Estimates for ideal, clean interfaces

Compound; Functional; Remark; Interfacial work of separation [J/m²]
P4/mmm MnPd(110) on P6222 NbSi2(0001); ML-predicted r2SCAN+rVV10; -; 3.44
P6_3/mmc Re (10-10) grown on P-31m SrSb2O6 (11-20); ML-predicted r2SCAN+rVV10; this method failed a lab check: work of separation; 3.03
Fm-3m Ir (100) grown on Pm-3n Nb3Au (100); ML-predicted r2SCAN+rVV10; -; 6.07
Pm-3m ScPd3(110) on I4/mmm CaO2(001); ML-predicted r2SCAN+rVV10; this method failed a lab check: work of separation; 4.17
I4/mmm K2MgH4(001) on R-3m TlSbTe2(10-14); ML-predicted r2SCAN+rVV10; -; 0.3
I4_1/amd YSi2 (103) grown on Pmn2_1 AgCu2PS4 (110); ML-predicted r2SCAN+rVV10; this method failed a lab check: work of separation; 0.81
Fd-3m ZrMo2 (100) grown on R-3m RbLaO2 (0001); ML-predicted r2SCAN+rVV10; this method failed a lab check: work of separation; 0.46
Pm-3m YPd3(111) on Fm-3m TbAs(100); ML-predicted r2SCAN+rVV10; -; 2.07
I4/mcm Cr5B3 (101) grown on P6_3/mmc Dy (0001); ML-predicted r2SCAN+rVV10; -; 4.27
F-43m NiMnSb (110) grown on Fm-3m Pt (110); ML-predicted r2SCAN+rVV10; -; 3.86
R-3m PtCoO2 (01-12) grown on Pnma IrSi (010); ML-predicted r2SCAN+rVV10; -; 3.28
Ni(001) on Zr-ended SrZrO3(010) (orthorhombic perovskite structure); ML-predicted r2SCAN+rVV10; this method failed a lab check: a work of adhesion's change between two substrates; 1.75
Pm-3n Mo3Ga(110) on Fm-3m Al(110); ML-predicted r2SCAN+rVV10; -; 4.66
Mg (0001) on top of CaMoO4 (112); ML-predicted r2SCAN+rVV10; this method failed a lab check: a work of adhesion's change between two substrates; 0.79
I4/mmm Pa (110) grown on Pm-3m BaNbO3 (100); ML-predicted r2SCAN+rVV10; -; 2.95
F-43m NiMnSb(111) on P3221 SiO2(10-10); ML-predicted r2SCAN+rVV10; this method failed a lab check: work of separation; 2.57